Machine-learning estimates, not calculations

When the Nb₂GaC(0001) [P6₃/mmc]/Mg(0001) [P6₃/mmc] interface is calculated with ML-r2SCAN+rVV10, the interface separation energy is 3.23 J/m2.
When I4/mmm In(110) on Pmn21 Cu2HgSiSe4(010) is calculated with ML-r2SCAN+rVV10 (remark: this method failed a lab check: work of separation), the interface separation energy is 0.41 J/m2.
When the Ni₂B(101) [I4/mcm]/Se(101̄0) [P3₁21] interface is calculated with ML-r2SCAN+rVV10 (remark: this method failed a lab check: work of separation), the interface separation energy is 2.19 J/m2.
When C2/m TiO(001) on I4/mcm CoSn2(101) is calculated with ML-r2SCAN+rVV10, the interface separation energy is 1.75 J/m2.
When the Co₂B(110) [I4/mcm]/Ag(110) [Fm3̄m] interface is calculated with ML-r2SCAN+rVV10, the interface separation energy is 2.75 J/m2.
When Cmcm YGe(001) on Fm-3m Fe3Si(110) is calculated with ML-r2SCAN+rVV10, the interface separation energy is 2.34 J/m2.
When the CoSi(100) [P2₁3]/B₂O₃(011̄1) [P3₁21] interface is calculated with ML-r2SCAN+rVV10 (remark: this method failed a lab check: work of separation), the interface separation energy is 0.34 J/m2.
When P4/mcc NbTe4(100) on Ccce AuSn4(110) is calculated with ML-r2SCAN+rVV10, the interface separation energy is 0.62 J/m2.
We ran ML-r2SCAN+rVV10 on F-43m ZnTe(110) on P2/c InNbO4(110) and found that its interface separation energy is 0.55 J/m2.
We ran ML-r2SCAN+rVV10 on P-3m1 SrMg2As2(0001) on F-43m GaAs(111)B and found that its interface separation energy is 1.15 J/m2.
We ran ML-r2SCAN+rVV10 on the Cu(111) [Fm3̄m]/BeS(111)B [F4̄3m] interface (remark: this method failed a lab check: work of separation) and found that its interface separation energy is 1.19 J/m2.
We ran ML-r2SCAN+rVV10 on the Sr(0001) [P6₃/mmc]/Si(111) [Fd3̄m] interface (remark: this method failed a lab check: work of separation) and found that its interface separation energy is 2.29 J/m2.
When Al(111) on ZrO₂(101) (tetragonal zirconia type) is calculated with ML-r2SCAN+rVV10 (remark: this method failed a lab check: a work of adhesion's change between two substrates), the work of interfacial separation per unit area is 1.02 J/m2.
When the CaNb₂O₄(100) [Pbcm]/ZnSnAs₂(100) [I4̄2d] interface is calculated with ML-r2SCAN+rVV10, the interface separation energy is 1.45 J/m2.
We ran ML-r2SCAN+rVV10 on the Nb₅Se₄(110) [I4/m]/LuPd(100) [Pm3̄m] interface and found that its interface separation energy is 2.26 J/m2.
We ran ML-r2SCAN+rVV10 on Pnma BaCu2S2(100) on I41/amd TiO2(101) and found that its interface separation energy is 0.88 J/m2.
We ran ML-r2SCAN+rVV10 on the Ti₂Se(100) [Pnnm]/Ta₃Al₂C(100) [P4₁32] interface and found that its interface separation energy is 3.57 J/m2.
When Pmmn Cu3Ge(001) on Fm-3m PbS(100) is calculated with ML-r2SCAN+rVV10 (remark: this method failed a lab check: work of separation), the interface separation energy is 1.2 J/m2.
When the CuTe(001) [Pmmn]/Si(111) [Fd3̄m] interface is calculated with ML-r2SCAN+rVV10 (remark: this method failed a lab check: work of separation), the interface separation energy is 1.03 J/m2.
When the Ag₂F(101̄0) [P3̄m1]/Sr₂Ta₂O₇(010) [Cmcm] interface is calculated with ML-r2SCAN+rVV10 (remark: this method failed a lab check: work of separation), the interface separation energy is 0.96 J/m2.
We ran ML-r2SCAN+rVV10 on the CuAu₃(111) [Pm3̄m]/ZrB₂(0001) [P6/mmm] interface and found that its interface separation energy is 3.86 J/m2.
When the Zr(101̄0) [P6₃/mmc]/Sr₂NI(0001) [R3̄m] interface is calculated with ML-r2SCAN+rVV10 (remark: this method failed a lab check: work of separation), the interface separation energy is 0.69 J/m2.
We ran ML-r2SCAN+rVV10 on Fd-3m PrMg2(110) on Pnma P2O5(100) (remark: this method failed a lab check: work of separation) and found that its interface separation energy is 1.5 J/m2.
When the SrMg(111) [Pm3̄m]/HfTe₃(001) [P2₁/m] interface is calculated with ML-r2SCAN+rVV10, the interface separation energy is 1.35 J/m2.
When the W(100) [Im3̄m]/MgBe₂N₂(101̄1) [P3̄m1] interface is calculated with ML-r2SCAN+rVV10 (remark: this method failed a lab check: work of separation), the interface separation energy is 1.74 J/m2.
When Fm-3m KF(100) on Cmcm La3TaO7(100) is calculated with ML-r2SCAN+rVV10, the interface separation energy is 0.58 J/m2.
When the PtGeSe(010) [Pca2₁]/OsP₂(101) [Pnnm] interface is calculated with ML-r2SCAN+rVV10, the interface separation energy is 2.24 J/m2.
We ran ML-r2SCAN+rVV10 on F-43m NiMnSb(110) on Fm-3m VH2(110) and found that its interface separation energy is 2.63 J/m2.
When I4/mcm Ni2B(101) on Fm-3m Li2Te(111) is calculated with ML-r2SCAN+rVV10 (remark: this method failed a lab check: work of separation), the interface separation energy is 1.21 J/m2.
We ran ML-r2SCAN+rVV10 on P21/c La2Si2O7(011) on Fm-3m Li2S(110) and found that its interface separation energy is 0.94 J/m2.
We ran ML-r2SCAN+rVV10 on the LaPt₂(111) [Fd3̄m]/GaP(110) [F4̄3m] interface (remark: this method failed a lab check: work of separation) and found that its interface separation energy is 1.99 J/m2.
When La(111) on HfSi(210) (FeB structure) is calculated with ML-r2SCAN+rVV10 (remark: this method has passed no lab check, and failed one on pairs that react), the work of interfacial separation per unit area is 2.39 J/m2.